Wherever a method is named below, the value is a machine-learned estimate of what it would give, not a calculation or measurement. Some random noise has been added.

ML-estimated r2SCAN bulk-to-interface transfer energy (dopant energy at the best interface site minus that in the semiconductor) for one Zr atom in an interstitial position at the plane of contact between TiB2 and Si(111) (remark: an idealized interface): about -1.72 eV.
The ML-estimated r2SCAN minimum segregation energy (interface minus semiconductor interior, at the most favourable site) for In substituting for Si at the interface that Si(111) forms with Er5Si3 (remark: an idealized interface) is -1.69 eV.
Our ML-estimated r2SCAN estimate of the dopant segregation energy for an interface between ZrSi2 and SiGe(110) containing the B-on-Si substitution (remark: an idealized interface) is about -1.47 eV.
Result for the Fe interstitial at the Sc5Sn3/Si(001) interface (remark: an idealized interface), ML-estimated r2SCAN level, minimum segregation energy (interface minus semiconductor interior, at the most favourable site): about -1.89 eV.
The segregation energy per dopant atom that ML-estimated r2SCAN assigns to H at an interstitial site at the interface of Ge(001) with an overlayer of Mo3Si (remark: an idealized interface) is -1.19 eV.
If ML-estimated r2SCAN is used for a single B atom replacing Si in the interfacial region of Hf3Ge2 (U3Si2 type)/Si(001) (remark: an idealized interface), the resulting minimum segregation energy (interface minus semiconductor interior, at the most favourable site) is -1.43 eV.
Using ML-estimated r2SCAN, we find that the best-site segregation energy (interface minus semiconductor interior) for a single As atom replacing Si where NbPt2 meets Si(111) (remark: an idealized interface) is about -0.49 eV.
As for the Ti3Rh5/Si(111) interface with N on a host lattice site (remark: an idealized interface), the interfacial segregation energy with ML-estimated r2SCAN comes out at about -1.8 eV.
Evaluating the segregation energy for the H_i defect sitting between the CoSi2 film and the Ge(110) surface (remark: an idealized interface) with ML-estimated r2SCAN gives about -1.0 eV.
As for Bi occupying one Si site at the interface that Si(001) forms with amorphous Lu0.8Ti0.2O1.6 (remark: an idealized interface; a learned potential made the glass), the interfacial dopant segregation energy with ML-estimated r2SCAN comes out at about -0.15 eV.
ML-estimated r2SCAN puts the segregation energy (energy change on moving the dopant from inside the semiconductor to its most stable interface site) for a substitutional Mg atom at an interface site in the IrGa (relaxed from COD 1523837)/Si(110) stack (remark: an idealized interface) at -3.9 eV.
